# Surrogate-model predictions for possibly hypothetical materials (not first-principles results)

When Bi4TeSe5 (space group C2/m) is calculated with ML-r2SCAN+rVV10 shifted to the HSE06 gap, the predicted absorption onset energy minus bandgap is 0.192 eV. We ran ML-r2SCAN+rVV10 shifted to the HSE06 gap on C6H17Li2N3O5S2 (space group P2_1) and found that its predicted absorption onset energy minus bandgap is 0.066 eV. We ran ML-r2SCAN+rVV10 shifted to the HSE06 gap on C14H15BrClN3O3 (space group P-1) and found that its predicted absorption onset energy minus bandgap is 0.054 eV. When KGaSbH (space group P3m1) is calculated with ML-r2SCAN+rVV10 shifted to the HSE06 gap, the predicted absorption onset energy minus bandgap is 0.024 eV. We ran ML-r2SCAN shifted to the HSE06 gap + SOC on S8H20Br4N2Pb (space group P2_1/c) and found that its predicted absorption onset energy minus bandgap is 0.044 eV. We ran ML-r2SCAN+rVV10 shifted to the HSE06 gap on RbB3H8 (space group Pmn2_1) and found that its predicted absorption onset energy minus bandgap is 0.191 eV. When NaLi2PaMnBr10 (space group P-6c2) is calculated with ML-r2SCAN+U shifted to the HSE06 gap, the predicted absorption onset energy minus bandgap is 0.165 eV. We ran ML-r2SCAN+U shifted to the HSE06 gap on LiTlZnF6 (space group P42nm) and found that its predicted absorption onset energy minus bandgap is 0.631 eV. We ran ML-r2SCAN shifted to the HSE06 gap on Ag2InGaSe4 (space group I-42m) and found that its predicted absorption onset energy minus bandgap is 0.058 eV. When LiTcCl3 (space group C2/m) is calculated with ML-r2SCAN+U shifted to the HSE06 gap, the predicted absorption onset energy minus bandgap is 0.072 eV. When CaCrSF5 (space group P-1) is calculated with ML-r2SCAN+U shifted to the HSE06 gap, the predicted absorption onset energy minus bandgap is 0.121 eV. When ErMoN3 (space group P2_1/m) is calculated with ML-r2SCAN shifted to the HSE06 gap (remark: 4f levels left out), the predicted absorption onset energy minus bandgap is 0.391 eV. When Na(H3PO4)(HSeO4) (space group P-4m2) is calculated with ML-r2SCAN+rVV10 shifted to the HSE06 gap, the predicted absorption onset energy minus bandgap is 0.539 eV. When hexagonal cerous oxide is calculated with ML-r2SCAN+U shifted to the HSE06 gap, the predicted absorption onset energy minus bandgap is 0.115 eV. We ran ML-r2SCAN+rVV10 shifted to the HSE06 gap on Na3OF (space group Pm-3m) and found that its predicted absorption onset energy minus bandgap is 0.052 eV. When Sr3AlRhW2O12 (space group C2/m) is calculated with ML-r2SCAN+U shifted to the HSE06 gap, the predicted absorption onset energy minus bandgap is 0.339 eV.